Values estimated by a neural network for real and hypothetical materials (not first-principles results).

With ML-r2SCAN with HSE06's shift, we obtain for amorphous La62Al38 oxynitride with 37% N (remark: a learned potential made the glass; this method failed a lab check) a predicted Tauc bandgap Eg of 3.3 eV.
With ML-r2SCAN, quasi-harmonic to first order, we obtain for Na₃P in No. 62 a direction-averaged linear expansion coefficient αL(300 K) computed with the r2SCAN functional of 36 ppm/K.
With ML-HSE06 + SOC, we obtain for a MgSe₀.₆₈₇₅S₀.₃₁₂₅/GaSb₀.₆₂₅As₀.₃₇₅ heterostructure, strained to In₀.₃₇₅Al₀.₆₂₅Sb (001) (remark: this method failed a lab check) a valence band discontinuity ΔEv (positive if higher in the first layer) of -2.1 eV.
With ML-r2SCAN with HSE06 band edges, we obtain for the Bi/GaN(000-1) interface (remark: this method failed a lab check) a φBn of 1.6 eV.
With ML-r2SCAN+rVV10, we obtain for ML MoSi₂N₄ on a Pb(111) electrode an unrelaxed work of adhesion of 0.3 J/m^2.
With ML-r2SCAN, we obtain for Na₄O₈Pm₃Sc in No. 166 a hole eff. mass of 2.5 m_e.
With ML-r2SCAN with HSE06 band edges, we obtain for the Ta₃Au/ZnSe(110) interface (remark: this method failed a lab check) a φBn of 0.8 eV.
With ML-r2SCAN+rVV10, we obtain for Br₃La₃N₂ in No. 63 a hole eff. mass of 2.5 m_e.
With ML-r2SCAN, we obtain for amorphous Fe₆₄Si₁₉Nb₁₇ (remark: a learned potential made the glass; the modulus is about 15% above a fully relaxed glass's) an elastic modulus (E) of 156 GPa.
With ML-HSE06, we obtain for an interstitial H atom in CaS₄SiSr in No. 40 (remark: further charges may be stable) a charge-state transition level (1+/0) referenced to the VBM of 2.4 eV.
Calculations on K on Ba's site in Ba3Zr2O7 in I4/mmm with ML-DD-RSH-CAM (remark: further charges may be stable) yield a charge-state transition level (0/1-) referenced to the VBM of 1.7 eV.
With ML-r2SCAN+rVV10, we obtain for amorphous 58SiO₂–42ZnO (mol%) (remark: a learned potential made the glass) an elastic modulus (E) of 67 GPa.
With ML-r2SCAN+rVV10, we obtain for a (01-15)-oriented surface of Cu₂I₂Te₃ in No. 166 an ionization potential of 5.1 eV.
With an ML model of a dielectric-dependent hybrid + SOC, we obtain for a SrSnO₃/KSbO₃ heterostructure, strained to Ca₀.₅Pb₀.₅SnO₃ (001) (remark: this method failed a lab check) a valence band discontinuity ΔEv (positive if higher in the first layer) of -0.3 eV.
With an ML model of a dielectric-dependent hybrid + SOC, we obtain for a LaScO₃/SrTi₀.₇₅Zr₀.₂₅O₃ heterostructure, strained to BaHf₀.₂₅Ti₀.₇₅O₃ (001) (remark: this method failed a lab check) a conduction band discontinuity ΔEc (positive if higher in the second layer) of -2.5 eV.
With ML-r2SCAN+rVV10, we obtain for monolayer MoS2 on Cu(111) an unrelaxed work of adhesion of 1.0 J/m^2.
Calculations on monolayer α-In2Se3 (tetrahedral In down) on Mg(0001) with ML-r2SCAN+rVV10 with HSE06 band edges (remark: this method failed a lab check) yield a φBn of 0.1 eV.
With ML-r2SCAN+rVV10 with HSE06 band edges, we obtain for Cl incorporated on the S sublattice in S₂Si in No. 14 (in the growth that favours it most) (remark: further charges may be stable) an E_form (EF at midgap) of 1.2 eV.
Calculations on La dissolved in Ag at 650 K with ML-r2SCAN yield a free energy of grain boundary segregation of -0.9 eV.
Calculations on a Li vacancy in Ba₂Li₆Mo₆Se₉Te₃ in No. 143 (in the growth that favours it most) with ML-r2SCAN+rVV10 with HSE06 band edges (remark: further charges may be stable) yield an E_form (EF at midgap) of 0.1 eV.
Calculations on N incorporated on the Bi sublattice in AlBiNi₂Ti₂ in No. 122 with ML-HSE06 (remark: further charges may be stable) yield a charge-state transition level (0/1-) referenced to the VBM of 0.4 eV.
With ML-r2SCAN, we obtain for a (111)-oriented surface of Ba₃HfO₆ in No. 14 an ionization potential of 4.4 eV.
With ML-r2SCAN, we obtain for amorphous SiO₂/HfO₂ with a mixed-oxide dipole layer (50% In, 50% Y) (remark: a learned potential made the glass; this method failed a lab check; the HfO2 is largely crystalline) a ΔVT of -0.26 V.
With ML-r2SCAN+rVV10, we obtain for C₁₂H₁₉N₃O₅ in No. 5 a CBM effective mass of 8 m_e.